Learned estimates of DFT results for real and hypothetical materials (not calculations)

ML-r2SCAN run on B4 C4 Cs2 Pt1(112) slab (No. 140) finished: surface energy = 0.5 J/m2